Learned estimates of DFT results for possibly hypothetical materials

a-Zr0.6Al0.4O1.8/4H-SiC stack | ML-r²SCAN with hybrid band edges (remark: a learned potential made the glass; this method failed a lab check) | ΔEc (insulator relative to the semiconductor) 0.69 eV
amorphous Ta0.9La0.1O1.75N0.44 on Ge | ML-r²SCAN with hybrid band edges (remark: a learned potential made the glass; this method failed a lab check) | ΔEc (insulator relative to the semiconductor) 1.35 eV
amorphous Dy0.8Mg0.2O1.4 on Si | ML-r²SCAN with hybrid band edges (remark: a learned potential made the glass; this method failed a lab check; 4f levels left out) | ΔEc (insulator relative to the semiconductor) 1.58 eV
a-Ti0.9P0.1O2.05/4H-SiC stack | ML-r²SCAN with hybrid band edges (remark: a learned potential made the glass; this method failed a lab check) | ΔEc (insulator relative to the semiconductor) -0.16 eV
a-La0.9Y0.1O1.5/GaN stack | ML-r²SCAN with hybrid band edges (remark: a learned potential made the glass; this method failed a lab check) | ΔEc (insulator relative to the semiconductor) 1.67 eV
amorphous Ta1O2.14N0.24 on InGaAs2 | ML-r²SCAN with hybrid band edges, after melting in r²SCAN (remark: this method failed a lab check) | ΔEc (insulator relative to the semiconductor) 1.84 eV
a-Al0.5Sc0.5O0.91N0.39/GaN stack | ML-r²SCAN with hybrid band edges (remark: a learned potential made the glass; this method failed a lab check) | ΔEc (insulator relative to the semiconductor) 1.56 eV
a-La0.5Ga0.5O0.91Y0.39/GaN stack | ML-r²SCAN with hybrid band edges (remark: a learned potential made the glass; this method failed a lab check) | ΔEc (insulator relative to the semiconductor) 0.89 eV
amorphous NTaO4 on 4H-SiC | ML-r²SCAN with hybrid band edges (remark: a learned potential made the glass; this method failed a lab check) | ΔEc (insulator relative to the semiconductor) 0.31 eV
a-La0.5Si0.5O1.07N0.46/Ge stack | ML-r²SCAN with hybrid band edges (remark: a learned potential made the glass; this method failed a lab check) | ΔEc (insulator relative to the semiconductor) 2.72 eV
a-Y0.9La0.1O1.5/MoTe2 monolayer stack | ML-r²SCAN with hybrid band edges (remark: a learned potential made the glass; this method failed a lab check) | ΔEc (insulator relative to the semiconductor) 2.86 eV
a-B0.8Si0.2N1.07/Si stack | ML-r²SCAN with hybrid band edges (remark: a learned potential made the glass; this method failed a lab check) | ΔEc (insulator relative to the semiconductor) 2.34 eV
a-In0.7Sc0.3O1.09N0.27/4H-SiC stack | ML-r²SCAN with hybrid band edges (remark: a learned potential made the glass; this method failed a lab check) | ΔEc (insulator relative to the semiconductor) -1.85 eV
a-Ta0.9La0.1O1.75P0.44/4H-SiC stack | ML-r²SCAN with hybrid band edges (remark: a learned potential made the glass; this method failed a lab check) | ΔEc (insulator relative to the semiconductor) 0.22 eV
a-Ta0.9Hf0.1O2.45/WSe2 monolayer stack | ML-r²SCAN with hybrid band edges (remark: a learned potential made the glass; this method failed a lab check) | ΔEc (insulator relative to the semiconductor) 0.32 eV
a-Nb0.6Hf0.4O2.3/4H-SiC stack | ML-r²SCAN with hybrid band edges (remark: a learned potential made the glass; this method failed a lab check) | ΔEc (insulator relative to the semiconductor) -0.05 eV
a-B0.9Ga0.1S1.5/GaN stack | ML-r²SCAN with hybrid band edges (remark: a learned potential made the glass; this method failed a lab check) | ΔEc (insulator relative to the semiconductor) 2.37 eV
a-SmO1.71Ba0.19/MoS2 monolayer stack | ML-r²SCAN with hybrid band edges (remark: a learned potential made the glass; this method failed a lab check; 4f levels left out) | ΔEc (insulator relative to the semiconductor) 3.30 eV
a-Nb0.8Ti0.2O2.06N0.23/GaN stack | ML-r²SCAN with hybrid band edges (remark: a learned potential made the glass; this method failed a lab check) | ΔEc (insulator relative to the semiconductor) 0.55 eV
a-La0.6B0.4O1.5/4H-SiC stack | ML-r²SCAN with hybrid band edges (remark: a learned potential made the glass; this method failed a lab check) | ΔEc (insulator relative to the semiconductor) 1.08 eV
a-Ta0.8Si0.2O2.4/InP stack | ML-r²SCAN with hybrid band edges (remark: a learned potential made the glass; this method failed a lab check) | ΔEc (insulator relative to the semiconductor) 1.95 eV
a-BeIrO3/InGaAs2 stack | ML-r²SCAN with hybrid band edges (remark: a learned potential made the glass; this method failed a lab check) | ΔEc (insulator relative to the semiconductor) 2.03 eV
a-V0.9Ga0.1O2.4/GaN stack | ML-r²SCAN with hybrid band edges (remark: a learned potential made the glass; this method failed a lab check) | ΔEc (insulator relative to the semiconductor) 0.73 eV